Rough figures, taken from calculations and perturbed at random.

The E_bind for Fermi energy at the conduction band edge (positive if bound) that approximate hybrid DFT (HSE06) assigns to Ga on Si's site next to P on Ge's site in zinc-blende SiGe (F-43m, an ordered alloy) is 0.80 eV.
Next is V_Al-mediated In_Al diffusion in corundum aluminium oxide (R-3c, rhombohedral, 3- charge state), where approximate hybrid DFT (HSE06) puts the migration barrier for 3D diffusion at 2.5 eV.
In the case of crystalline Zr3AlC4 on amorphous HfSiO4 with 7 O/nm² between them (remark: a learned potential made the glass), the W_sep (unrelaxed) from approximate DFT (r2SCAN) is 1.8 J/m^2.
When a N atom occupying an O lattice site complexed with a Ca atom occupying a Hf lattice site in monoclinic hafnium dioxide is treated with approximate DFT (r2SCAN), the lowest energy found at a separation of 4.36 Å relative to the nearest-neighbor pair (charge state -3) is -0.4 eV.
Note that the approximate r2SCAN with HSE06 band edges φ_Bp for TiFe on Ge(001) (remark: this method failed its lab check) is 0.10 eV.
Next is interstitial H complexed with a missing Zn atom in zincblende zinc telluride, where approximate DFT (r2SCAN) puts the E_bind for (V_Zn-H_i)^-1 formed from V_Zn^-2 + H_i^+1 (positive if bound) at about 1.6 eV.
Approximate LDA (VASP, on a learned potential's structure, mesh ang: 32) puts the E_seg per defect for a Σ11(332) grain boundary in Cu with S for its roomy atom at about -0.4 eV.
If you need the E_bind for (Ca_Al-N_O)^0 formed from Ca_Al^-1 + N_O^+1 (positive if bound) for a N atom occupying an O lattice site complexed with a Ca atom occupying an Al lattice site in alpha-aluminium oxide, approximate hybrid DFT (HSE06) gives about 1.94 eV.
Question: For interstitial W (W_i) diffusion in β-gallia (C2/m, monoclinic, 6+ charge state) (remark: r2SCAN's barrier changed by +0.30 eV from the smaller supercell to the larger, so it may not be converged in the cell's size; The r2SCAN search in 90 sites also met a path whose top is at only about 1.7 eV), what is the energy barrier for migration along [0 1 0] in approximate hybrid DFT (HSE06)? Answer: 2.19 eV.
